All values below are estimates from a machine-learned model of what the named method would give, not calculations or measurements. Some random noise has been added.

For the LaZn/SiGe (110) interface with interstitial C (remark: an idealized interface), the segregation energy (best interface site versus semiconductor bulk, negative values favour pile-up) expected from estimated r2SCAN meta-GGA is -2.6 eV.
The estimated r2SCAN meta-GGA energy of segregation (dopant at the optimal interface site minus dopant in the semiconductor) for the Zn_i defect at the interface that Si (110) forms with LaGe (remark: an idealized interface) is -2.90 eV.
Here the association energy (positive = bound) for neutral defects for the Bi–Cr complex (Bi<sub>Cd</sub>–Cr<sub>i</sub>) in cubic cadmium(II) telluride is given by estimated HSE06 hybrid DFT as about 1.09 eV.
For the Au (111)/ZrO2 (001) (baddeleyite structure) stack with B at 8.7 atoms per nm² between the layers (remark: this method failed a lab check: a work of adhesion's change between two substrates), the relaxed separation energy per unit area at the estimated r2SCAN+rVV10 level of theory is about 1.5 J m-2.
The short answer is that the estimated HSE06 hybrid DFT association energy for neutral pair from neutral constituents (isolated defects minus complex) for a complex of a tellurium substitutional on sulfur and a palladium interstitial (Te(S)–Pdᵢ) in zinc blende ZnS is 0.6 eV.
The estimated HSE06 hybrid DFT number for the total binding energy (neutral cluster relative to all its separate neutral parts, positive if bound) of the dopant-decorated vacancy SnBeV in Si-I is 3.0 eV.
With the estimated r2SCAN meta-GGA functional, the dopant segregation energy (best interface site relative to the semiconductor interior, negative if the interface is preferred) for a single Al atom replacing Si located at the Si (001)/Rh3Se8 boundary (remark: an idealized interface) works out to -1.7 eV.
